Formula; Space group; Functional; Universal anisotropy index
Cu2SiGeSb2Te2; R3m; ML-r2SCAN+rVV10; 0.6
Ta2FeZnSn2; I-42d; ML-DFT-r2SCAN; 0.11